Estimates from a network trained on simulations for known or invented materials (not first-principles results)

Within ML-r²SCAN with hybrid band edges, the N0.9Tm0.1O2.4–4H-SiC interface (remark: a learned potential made the glass; this method failed a lab check; 4f levels left out) is found to have a conduction band offset Ec(insulator) − Ec(semiconductor) of 2.0 eV.